Estimates, from a fitted model

For each compound: ML-estimated elastic constant C12 [gigapascals]; ML-estimated heat of formation [eV atom⁻¹]; ML-estimated highest phonon frequency [wavenumbers]; ML-estimated Young's modulus [GPa]; ML-estimated Debye temperature [K]
CeHf2Si2Ni4, 89 -0.75 388 181 315
Br6 Cl4 Na2 Se1 Zn2, 10.1 -1.07 323 16.0 148
Cd1 Cl12 Rb4 Sb2 [R-3m], 12.6 -1.58 295 21.4 169
Ir0.94Cd0.06, 223 0.03 214 471 389
In4 Ta5, 106 -0.05 248 189 274
ErAl4CoGe2, 59 -0.52 376 145 419
Ni1.7Rh0.3 [Fm-3m], 166 -0.03 290 225 432
GaSiClO3, 25.6 -2.52 1068 58 357